Surrogate-model predictions

P63/mmc Lu(10-11) on P6/mmm MgB2(0001) by ML-r2SCAN+rVV10 → work of separation 5.2 J/m²
Fd-3m ZrW2(111) on I4/mcm Hf2Si(001) by ML-r2SCAN+rVV10 → work of separation 4.9 J/m²
I41/a BaWO4(001) on Pnma SrZrO3(010) by ML-r2SCAN+rVV10 → work of separation 1.4 J/m²
rhombohedral LaCuO2(01-12) deposited on cubic GaSb(100) by ML-r2SCAN+rVV10 → work of separation 0.9 J/m²
B2 NdZn(100) deposited on orthorhombic SrHfO3(010) by ML-r2SCAN+rVV10 (remark: this method failed a lab check: work of separation) → work of separation 1.7 J/m²
monoclinic CuAl(11-2) deposited on monoclinic BaBiO3(10-1) by ML-r2SCAN+rVV10 (remark: this method failed a lab check: work of separation) → work of separation 2.9 J/m²
CuAu-I-type MnPt(110) deposited on tetragonal Cu2HgSiTe4(110) by ML-r2SCAN+rVV10 (remark: this method failed a lab check: work of separation) → work of separation 1.6 J/m²
cubic HfW2(100) deposited on CsCl-type HoRh(100) by ML-r2SCAN+rVV10 → work of separation 5.1 J/m²
Fm-3m KH(110) on R-3 MgPdF6(11-20) by ML-r2SCAN+rVV10 → work of separation 2.3 J/m²
tetragonal TiH2(101) deposited on tetragonal NbP(001) by ML-r2SCAN+rVV10 → work of separation 3.2 J/m²
tetragonal ZrSiS(001) deposited on tetragonal K2PtCl4(201) by ML-r2SCAN+rVV10 (remark: this method failed a lab check: work of separation) → work of separation 0.3 J/m²
tetragonal MnIr(112) deposited on tetragonal MgF2(110) by ML-r2SCAN+rVV10 (remark: this method failed a lab check: work of separation) → work of separation 0.7 J/m²